Properties predicted by machine learning (not simulated directly):

Task: estimate the ML-r2SCAN+rVV10 result for a-Si0.81Zr0.1Y0.09O1.96 (remark: a learned potential made the glass).
Answer: modulus of elasticity 68 GPa

Q: What does ML-r2SCAN+rVV10 give for amorphous Si59N17H24 at 2.318 g/cm³ (remark: a learned potential made the glass)?
A: The modulus of elasticity is 107 GPa.

Task: estimate the ML-r2SCAN result for a-Co0.42Si0.18B0.4 (remark: a learned potential made the glass; the modulus is about 15% above a fully relaxed glass's).
Answer: modulus of elasticity 209 GPa

Q: What does ML-r2SCAN+rVV10 give for a-Ta0.69In0.31O2.19 (remark: a learned potential made the glass)?
A: The modulus of elasticity is 97 GPa.

Task: estimate the ML-r2SCAN+rVV10 result for amorphous Hf53B27Si20 oxynitride with 17% N (remark: a learned potential made the glass).
Answer: modulus of elasticity 115 GPa

Task: estimate the ML-r2SCAN+rVV10 result for amorphous Hf43Ba31Ta26 oxide (remark: a learned potential made the glass).
Answer: modulus of elasticity 79 GPa

Q: What does ML-r2SCAN+rVV10 give for amorphous Hf43W30Ta27 oxide (remark: a learned potential made the glass)?
A: The modulus of elasticity is 76 GPa.

Q: What does ML-r2SCAN give for amorphous Ca86B8Nb6 (remark: a learned potential made the glass; the modulus is about 15% above a fully relaxed glass's)?
A: The modulus of elasticity is 18.5 GPa.

Q: What does ML-r2SCAN+rVV10 give for a-Al0.6Ge0.17La0.15Si0.08O1.625 (remark: a learned potential made the glass)?
A: The modulus of elasticity is 110 GPa.

Q: What does ML-r2SCAN give for Y0.56Al0.26Pt0.11Si0.07 metallic glass (remark: a learned potential made the glass; the modulus is about 15% above a fully relaxed glass's)?
A: The modulus of elasticity is 64 GPa.

Task: estimate the ML-r2SCAN+rVV10 result for a-Ga0.06As0.33Se0.61 (remark: a learned potential made the glass).
Answer: modulus of elasticity 16.8 GPa

Q: What does ML-r2SCAN+rVV10 give for a-Ta–Te (10 at.% Ta and 90 at.% Te) (remark: a learned potential made the glass)?
A: The modulus of elasticity is 20.6 GPa.

Task: estimate the ML-r2SCAN+rVV10 result for a-Ti0.76Ge0.24O2 (remark: a learned potential made the glass).
Answer: modulus of elasticity 102 GPa

Q: What does ML-r2SCAN give for amorphous Fe66B17Te17 (remark: a learned potential made the glass; the modulus is about 15% above a fully relaxed glass's)?
A: The modulus of elasticity is 93 GPa.

Q: What does ML-r2SCAN+rVV10 give for a-As0.19Te0.76Se0.05 (remark: a learned potential made the glass)?
A: The modulus of elasticity is 18.7 GPa.

Task: estimate the ML-r2SCAN+rVV10 result for a-Ga0.6Ti0.4O1.7 (remark: a learned potential made the glass).
Answer: modulus of elasticity 112 GPa

Q: What does ML-r2SCAN+rVV10 give for amorphous As51In28Y21 oxide (remark: a learned potential made the glass)?
A: The modulus of elasticity is 80 GPa.

Q: What does ML-r2SCAN+rVV10 give for amorphous Se13Ti14Te73 (remark: a learned potential made the glass)?
A: The modulus of elasticity is 21.6 GPa.

Q: What does ML-r2SCAN+rVV10 give for amorphous aluminum boron silicon oxynitride (B/(Al+B+Si) = 0.13, Si/(Al+B+Si) = 0.09, N/(N+O) = 0.27) (remark: a learned potential made the glass)?
A: The modulus of elasticity is 164 GPa.

Q: What does ML-r2SCAN+rVV10 give for a-In0.65Sn0.25Si0.1O1.675 (remark: a learned potential made the glass)?
A: The modulus of elasticity is 107 GPa.

Q: What does ML-r2SCAN+rVV10 give for amorphous Ni86Pb14 oxide (remark: a learned potential made the glass)?
A: The modulus of elasticity is 76 GPa.

Q: What does ML-r2SCAN give for Ni0.69Ta0.22Co0.04Si0.05 metallic glass (remark: a learned potential made the glass; the modulus is about 15% above a fully relaxed glass's)?
A: The modulus of elasticity is 147 GPa.

Q: What does ML-r2SCAN+rVV10 give for a-Al0.36Ti0.27Hf0.24B0.13O1.755 (remark: a learned potential made the glass)?
A: The modulus of elasticity is 131 GPa.

Task: estimate the ML-r2SCAN+rVV10 result for a-Zn0.5Ge0.32W0.18O1.68 (remark: a learned potential made the glass).
Answer: modulus of elasticity 66 GPa

Q: What does ML-r2SCAN+rVV10 give for a-Sb0.19Te0.77S0.04 (remark: a learned potential made the glass)?
A: The modulus of elasticity is 20.3 GPa.

Q: What does ML-r2SCAN+rVV10 give for a-Se0.49S0.51 (remark: a learned potential made the glass)?
A: The modulus of elasticity is 11.3 GPa.

Q: What does ML-r2SCAN+rVV10 give for amorphous La48Hf35Al17 oxide (remark: a learned potential made the glass)?
A: The modulus of elasticity is 103 GPa.

Task: estimate the ML-r2SCAN+rVV10 result for amorphous aluminum yttrium silicon oxynitride (Y/(Al+Y+Si) = 0.39, Si/(Al+Y+Si) = 0.13, N/(N+O) = 0.11) (remark: a learned potential made the glass).
Answer: modulus of elasticity 122 GPa

Task: estimate the ML-r2SCAN result for amorphous Co35Al31B29Sc5 (remark: a learned potential made the glass; the modulus is about 15% above a fully relaxed glass's).
Answer: modulus of elasticity 180 GPa

Q: What does ML-r2SCAN+rVV10 give for a-Si0.19Te0.65S0.16 (remark: a learned potential made the glass)?
A: The modulus of elasticity is 16.4 GPa.

Q: What does ML-r2SCAN+rVV10 give for a-Ag0.29In0.24Te0.32S0.15 (remark: a learned potential made the glass)?
A: The modulus of elasticity is 36.0 GPa.

Q: What does ML-r2SCAN give for Ta0.47Co0.17B0.36 metallic glass (remark: a learned potential made the glass; the modulus is about 15% above a fully relaxed glass's)?
A: The modulus of elasticity is 248 GPa.